# A fitted model's guesses for real and hypothetical materials (not calculations)

compound; symmetry; functional; interband ε2 (0.5 eV)
tetragonal Al5Ir4Ba; P4/mmm, tetragonal; ML-DFT-r2SCAN; 32.8
orthorhombic CaIn2As; Amm2, orthorhombic; ML-r²SCAN+rVV10; 38.3
K2Hf4Zr2C3O6; C2/m; ML-DFT-r2SCAN; 4.6
orthorhombic Al2CoGe2Pd2O; Pmn2_1, orthorhombic; ML-DFT-r2SCAN; 31.8
orthorhombic TaRhAs; Pnma, orthorhombic; ML-DFT-r2SCAN; 46
monoclinic Sc4SPSe2; P2/m, monoclinic; ML-DFT-r2SCAN; 28.1
Y2NiIr3S; F-43m; ML-DFT-r2SCAN; 58
monoclinic Y3Zn2Cr2; C2/m, monoclinic; ML-DFT-r2SCAN; 49
LaAlPt2As4; I4/mmm; ML-DFT-r2SCAN; 44.9
hexagonal LaCuZnGa2; P-6m2, hexagonal; ML-DFT-r2SCAN; 43.9
tetragonal Sn2Ge5Te5As3Au5; P4/mmm, tetragonal; ML-DFT-r2SCAN; 110
Al2Ga6Cu9Ag6; Cmmm; ML-DFT-r2SCAN; 96
CaInZn6; Pmm2; ML-DFT-r2SCAN; 110
tetragonal EuPdZrSe3; P4/mmm, tetragonal; ML-r²SCAN+rVV10; 13.0
rhombohedral Sr3Ca3Ga3CoRh2; R3m, rhombohedral; ML-r²SCAN+rVV10; 69
monoclinic La3Ni7Si4; C2/m, monoclinic; ML-DFT-r2SCAN; 70
Sc4CuZn2Al; R-3m; ML-DFT-r2SCAN; 25.4
trigonal Sr6Y7Ga3O8; P3, trigonal; ML-r²SCAN+rVV10; 18.0
tetragonal MgNiB; P4/mmm, tetragonal; ML-DFT-r2SCAN; 32.3
rhombohedral Pd3Ir2Pt2; R-3m, rhombohedral; ML-DFT-r2SCAN; 229
rhombohedral Ba2MgSn2Ge3Pd4Pt; R-3m, rhombohedral; ML-DFT-r2SCAN; 50
tetragonal ThBeB3; P4/mbm, tetragonal; ML-DFT-r2SCAN; 42.8
tetragonal CaNiCoAs2; I-4m2, tetragonal; ML-DFT-r2SCAN; 29.9
tetragonal BaIr2P4; P4mm, tetragonal; ML-DFT-r2SCAN; 17.7
orthorhombic Zr3HfS; Cmcm, orthorhombic; ML-DFT-r2SCAN; 59
tetragonal Ba2YBi5; I4/mmm, tetragonal; ML-r²SCAN+rVV10; 59
tetragonal HfTi5In2; I4/mmm, tetragonal; ML-DFT-r2SCAN; 56
trigonal ScHgN; P3m1, trigonal; ML-DFT-r2SCAN; 13.6
cubic LaMg6ZrGaSi3; F-43m, cubic; ML-DFT-r2SCAN; 24.0
LaMgRhTi2; P4/nmm; ML-DFT-r2SCAN; 69
rhombohedral Ti4Co3; R-3, rhombohedral; ML-DFT-r2SCAN; 62
orthorhombic Sc4Ru3In; Cmmm, orthorhombic; ML-DFT-r2SCAN; 65